ML estimates for materials that may not exist:

Task: estimate the ML-r2SCAN+U result for LiLuTi2O6 (R3).
Answer: ΔH$_{f}$ -3.36 eV per atom

Q: What does ML-r2SCAN and r2SCAN+rVV10 give for Sr4GeTe2 (I-42d)?
A: The high-frequency dielectric constant ε$_{∞}$ is 8.4.

Q: What does ML-G0W0 with spin-orbit coupling give for monoclinic TaAlGaSbO$_{8}$ (C2/c)?
A: The predicted electronic band gap is 5.16 eV.

Task: estimate the ML-r2SCAN+rVV10 with HSE06 band edges result for single-layer PdSe$_{2}$ supported on PtTe (remark: this method failed a lab check).
Answer: n-type Schottky barrier 1.10 eV